Estimated by a model fitted to DFT

formula  functional  remark  result
cubic PtSn₂ (111)/orthorhombic PtO₂ (010) interface  ML-predicted r²SCAN+rVV10  this method failed a lab check: work of separation  interface separation energy 2.33 J m⁻²
cubic YbHg (111)/CsCl-type HoHg (100) interface  ML-predicted r²SCAN+rVV10  -  interface separation energy 2.36 J m⁻²
rhombohedral Y₂C (101̄4)/orthorhombic Ru₅Si₃ (100) interface  ML-predicted r²SCAN+rVV10  -  interface separation energy 3.63 J m⁻²
R-3m CaUO4(01-12) on P-3m1 Ge2Sb2Te5(0001)  ML-predicted r²SCAN+rVV10  -  interface separation energy 0.25 J m⁻²
tetragonal TaP (001)/trigonal ZrTe₂ (0001) interface  ML-predicted r²SCAN+rVV10  -  interface separation energy 2 J m⁻²
cubic MgAu (100)/orthorhombic CsCuO (100) interface  ML-predicted r²SCAN+rVV10  this method failed a lab check: work of separation  interface separation energy 0.89 J m⁻²
P42/nmc HfO2(001) on Fm-3m PbSe(100)  ML-predicted r²SCAN+rVV10  -  interface separation energy 0.48 J m⁻²
Ir (111)–fluorite-type NiSi₂ (110) interface  ML-predicted r²SCAN+rVV10  this method has passed no lab check, and failed one on pairs that react  work of interfacial separation per unit area 4.28 J m⁻²
rhombohedral ZnTiO₃ (0001)/monoclinic ZnSiO₃ (100) interface  ML-predicted r²SCAN+rVV10  -  interface separation energy 1.92 J m⁻²
hexagonal Ti₂AlC (0001)/fcc Pt (111) interface  ML-predicted r²SCAN+rVV10  -  interface separation energy 6.19 J m⁻²
C15 NdPt₂ (110)/cubic YIr₂ (100) interface  ML-predicted r²SCAN+rVV10  -  interface separation energy 3.68 J m⁻²
C2/m NbTe2(10-1) on Pbcn V2C(010)  ML-predicted r²SCAN+rVV10  -  interface separation energy 1.9 J m⁻²
rhombohedral Bi₄Te₃ (101̄4)/rhombohedral TlBiTe₂ (0001) interface  ML-predicted r²SCAN+rVV10  -  interface separation energy 0.4 J m⁻²
tetragonal Nb₃Si₂ (110)/fcc Ag (110) interface  ML-predicted r²SCAN+rVV10  -  interface separation energy 2.72 J m⁻²
orthorhombic SiSe₂ (010)/rhombohedral LiRhO₂ (101̄4) interface  ML-predicted r²SCAN+rVV10  -  interface separation energy 0.63 J m⁻²
Pm-3m RbAu(100) on I-42d CdSnP2(100)  ML-predicted r²SCAN+rVV10  -  interface separation energy 1.18 J m⁻²
tetragonal V₅Si₃ (100)/hexagonal Tc (101̄0) interface  ML-predicted r²SCAN+rVV10  -  interface separation energy 5.19 J m⁻²
Im-3m W(100) on P-43m Cu3TaS4(100)  ML-predicted r²SCAN+rVV10  this method failed a lab check: work of separation  interface separation energy 2.47 J m⁻²
Pnma NiGe(101) on C2/m Zn2V2O7(110)  ML-predicted r²SCAN+rVV10  this method failed a lab check: work of separation  interface separation energy 1.23 J m⁻²
CsCl-type TbZn (110)/TiO₂ (101) (P4₂/mnm) interface  ML-predicted r²SCAN+rVV10  this method failed a lab check: work of separation  interface separation energy 2.32 J m⁻²
TiN (001)–rock salt-type VN (110) interface  ML-predicted r²SCAN+rVV10  this method has passed no lab check, and failed one on pairs that react  work of interfacial separation per unit area 2.4 J m⁻²
cubic PbTe (100)/olivine-type BeAl₂O₄ (010) interface  ML-predicted r²SCAN+rVV10  -  interface separation energy 0.78 J m⁻²
Fm-3m Pd(111) on Fddd RuAl2(001)  ML-predicted r²SCAN+rVV10  this method failed a lab check: work of separation  interface separation energy 4.52 J m⁻²
CuZn(110) on BiOCl(001) (matlockite structure)  ML-predicted r²SCAN+rVV10  this method failed a lab check: a work of adhesion's change between two substrates  work of interfacial separation per unit area 0.3 J m⁻²